Approximate values: calculated results with some random noise added.

The change in electron barrier height (ΔΦ_B,n) obtained with approximate r²SCAN (VASP, unrelaxed, k points: 2) for the As dopant occupying the Ge position surrounded by 5 Ti and 2 Si within amorphous Ti0.50(Si,Ge)0.50 in contact with Si0.5Ge0.5 (site 6 of sample 6) is about -0.16 eV.
According to approximate r²SCAN (VASP, relaxed, k points: 4), the change in electron barrier height (ΔΦ_B,n) for a-Ti0.50Si0.50/Si (contact sample 10, dopant: B_Si, plane 4, site 2, NN: 4 Si) equals 0.80 eV.
Method: approximate r²SCAN (VASP, relaxed, k points: 4); property: change in electron barrier height (ΔΦ_B,n); structure: the Ga-doped a-Ti0.50(Si,Ge)0.50/Si0.5Ge0.5 junction (dopant in place of Ge at film site 1, adjacent to 5 Ti and 1 Ge, sample 13); value: about 0.0 eV.
Evaluating the change in electron barrier height (ΔΦ_B,n) for the P dopant occupying the Ge position surrounded by 1 Ti and 3 Si within amorphous Ti0.50(Si,Ge)0.50 in contact with Si0.5Ge0.5 (site 3 of sample 7) with approximate HSE06 + SOC gives -0.17 eV.
Here the change in electron barrier height (ΔΦ_B,n) for Ga for Ge in the film (site 3, with 4 Ti, 2 Ge and 1 Si as neighbours) at a contact of amorphous Ti0.50(Si,Ge)0.50 on Si0.5Ge0.5, sample 4 is given by approximate r²SCAN (Ansatz, unrelaxed) as 0.09 eV.
Here the change in electron barrier height (ΔΦ_B,n) for a-Ti0.50Si0.50/Si (contact sample 2, dopant: In_Si, plane 4, site 4, NN: 4 Si) is given by approximate r²SCAN (VASP, relaxed) as about 0.53 eV.
The approximate HSE06 + SOC prediction for the change in electron barrier height (ΔΦ_B,n) of As_Si at the a-Ti0.50Si0.50/Si contact (sample 1, plane 1, site 4, neighbours: 4 Ti, 3 Si) is about 0.16 eV.
Q: What is the approximate r²SCAN (VASP, relaxed) change in electron barrier height (ΔΦ_B,n) for a-Mo0.33Si0.67/Si (contact sample 3, dopant: Sn_Si, plane 4, site 1, NN: 4 Si)? A: 0.02 eV.
Approximate r²SCAN (VASP, relaxed, k points: 4, spin orbit: False) | In for Si in plane 3 (site 1, with 2 Ge and 2 Si as neighbours) at a contact of amorphous Ti0.62(Si,Ge)0.38 on Si0.5Ge0.5, sample 1 | change in electron barrier height (ΔΦ_B,n) | about 0.34 eV
For the change in electron barrier height (ΔΦ_B,n) for B_Ge at the a-Ti0.50(Si,Ge)0.50/Si0.5Ge0.5 contact (plane 3, site 3, 2 Ge + 2 Si neighbours, sample 3), the approximate r²SCAN (VASP, unrelaxed, k points: 4) value is 0.54 eV.
According to approximate r²SCAN (VASP, relaxed), the change in electron barrier height (ΔΦ_B,n) for Se_Si in the film at the a-Ti0.50Si0.50/Si interface (wide sample 3, site 2, coordination: 4 Ti, 2 Si) equals 0.02 eV.
In the case of a-Ti0.50Si0.50/Si (contact sample 6, dopant: B_Si, plane 4, site 1, NN: 4 Si), the change in electron barrier height (ΔΦ_B,n) from approximate r²SCAN (VASP, relaxed) is 0.77 eV.
The entry for a-Ti0.50Si0.50/Si (contact sample 11, dopant: In_Si, plane 4, site 1, NN: 4 Si) records the approximate r²SCAN (VASP, relaxed) change in electron barrier height (ΔΦ_B,n) as 0.4 eV.
The change in electron barrier height (ΔΦ_B,n) for substitutional B on Si site 2 (3 Ge and 1 Si neighbors) in layer 4 of the a-Ti0.33(Si,Ge)0.67/Si0.5Ge0.5 interface (sample 4), according to approximate r²SCAN (VASP, relaxed), is 0.85 eV.
